ML estimates for known or invented materials.

formula & symmetry & method & result \\
\hline
Mn$_{11}$Te$_5$ & Pm$\bar{3}$m & ML-r2SCAN meta-GGA & transverse wave speed c$_T$ 1.95 km s⁻¹ \\
TaVFeZn & F$\bar{4}$3m & ML-r2SCAN meta-GGA & transport spin polarization 12 % \\